These calculated values have been blurred a little, so none is exact

We ran approximate r2SCAN on Ge_i^+4 in Y2O3 (bixbyite) and found that its activation energy for migration (in all three dimensions) is 2.02 eV.

We ran approximate HSE06 on the nearest-neighbour configuration of one P atom in place of a host S atom and a single P atom replacing S in 2H-MoS2 in P63/mmc (remark: P_S–P_S(0) has its parts in two layers) and found that its energy lowering upon pairing, P_S(-1) + P_S(-1) + 2 h⁺ → P_S–P_S(0) is 0.16 eV.

We ran approximate r2SCAN on Mn_i carrying total charge +1 in Si (diamond-cubic, unpaired electrons: 4) and found that its migration barrier (in all three dimensions) is 0.65 eV.

When substitutional Al on the Zn sublattice next to Mg substituting for Zn in InGaZnO4 in P2/m (an ordered alloy) is calculated with approximate HSE06, the complex binding energy for total charge +1 is 0.13 eV.

When a single O vacancy immediately neighbouring substitutional F on the O site in hexagonal La2O3 is calculated with approximate HSE06, the ε(-1/-2) − E_V is 4.57 eV.

When substitutional N on the O sublattice next to a vacancy on the O site in α-Al2O3 is calculated with approximate HSE06, the complex binding energy for total charge +1 is 1.51 eV.

When As on C's site next to a vacancy of C in diamond is calculated with approximate HSE06, the location of ε(0/-1) above the valence band edge is 1.29 eV.

When a single Ge atom replacing Ga directly beside Cd on the Ga sublattice in wurtzite GaN is calculated with approximate HSE06, the binding energy (positive if they attract) (Fermi level at the conduction band's bottom) is 0.1 eV.

We ran approximate HSE06 on a complex of S substituting for As and a vacant As site in zinc-blende GaAs (remark: the host may rearrange around S_As–v_As(0); S_As–v_As can rearrange into a lower defect; v_As can rearrange into a lower defect) and found that its defect-pair binding energy for S_As(+1) + v_As(-1) → S_As–v_As(0) is 0.74 eV.

We ran approximate HSE06 on a complex of an Al atom occupying a Hf site and Sr at a Hf site in HfZrO4 in Pc (an ordered alloy) (remark: the host may rearrange around Al_Hf–Sr_Hf(-1)) and found that its binding energy of the pair in charge state -1 is 1.62 eV.

When the Co interstitial in charge state 0 in BAs in F-43m (zinc-blende, unpaired electrons: 1) is calculated with approximate HSE06, the activation energy for migration (in all three dimensions) is 1.31 eV.

We ran approximate HSE06 on Sn on In's site next to a vacancy of In in In0.5Ga0.5As, with In and Ga in alternate (001) planes (the real alloy is mostly random) (remark: Sn_In–v_In can rearrange into a lower defect; v_In can rearrange into a lower defect) and found that its complex binding energy, Sn_In(+1) + v_In(-1) → Sn_In–v_In(0) is -0.16 eV.

When the 1NN complex of the Sc-on-Hf substitution with Sn occupying one Hf site in monoclinic HfO2 in P21/c is calculated with approximate HSE06, the binding energy in the neutral charge state is 0.68 eV.

We ran approximate HSE06 on Be on Al's site next to Mg on Al's site in wurtzite AlN and found that its transition level above valence band (-1/-2) is 1.99 eV.

When migration of interstitial N in InP in F-43m (zinc-blende, charge +1, unpaired electrons: 2) is calculated with approximate r2SCAN (remark: If the spin changes on the way, to 0 unpaired electrons, the barrier in r2SCAN could be as low as 1.08 eV; If the spin changes on the way, to 0 unpaired electrons, the barrier in HSE06 could be as low as 1.18 eV), the kinetic barrier to long-range diffusion (in all three dimensions) is 1.33 eV.

When the first-neighbour pair formed by the H_i defect and N on the O sublattice in rhombohedral perovskite LaAlO3 is calculated with approximate HSE06 (remark: the host may rearrange around N_O–H_i(+2)), the ε(+4/+2) measured down from the conduction band edge is 4.03 eV.

We ran approximate HSE06 on C on N's site next to a vacancy of N in sinoite (Si2N2O) (remark: C_N–v_N(+1) can rearrange into a lower defect; C_N–v_N(0) can rearrange into a lower defect; C_N–v_N can rearrange into a lower defect) and found that its thermodynamic +1/0 level above the valence band is 1.29 eV.

We ran approximate r2SCAN on Sb on interstitial sites, q = +5 in bixbyite Sc2O3 (remark: r2SCAN's barrier changed by +0.54 eV from the smaller supercell to the larger, so it may not be converged in the cell's size) and found that its migration energy (in all three dimensions) is 3.34 eV.

We ran approximate HSE06 on indium replacing a cadmium atom next to a vacancy on the cadmium site in zinc-blende CdTe and found that its binding energy (positive if they attract) (between neutral defects) is 1.29 eV.

We ran approximate HSE06 on W at a site normally held by In in the first coordination shell of Hf occupying one In site in bixbyite In2O3 (remark: Hf_In–W_In(+4) may not be converged) and found that its depth of the +4/+3 level below the CBM is 0.72 eV.

We ran approximate r2SCAN on the Ta_Au-V_Au pair in Au in Fm-3m (fcc) and found that its energy barrier for diffusion (excluding formation) (in all three dimensions) is 1.8 eV.

We ran approximate HSE06 on a complex of substitutional sodium on the strontium sublattice and scandium in place of one titanium atom in tetragonal SrTiO3 (remark: sensitive to the host's soft mode; the perfect host can distort, which the reference lacks) and found that its fixed-charge binding energy (q = -2) is -0.29 eV.

We ran approximate HSE06 on Ga at an interstitial site adjacent to the C_O substitutional defect in β-Ga2O3 in C2/m (remark: C_O–Ga_i(+7) may not be converged) and found that its fixed-charge binding energy (q = +7) is -2.36 eV.

We ran approximate HSE06 on Be on Si's site next to P on C's site in 4H-SiC in P63mc and found that its binding energy (positive if they attract) (Fermi level at mid-gap) is 1.44 eV.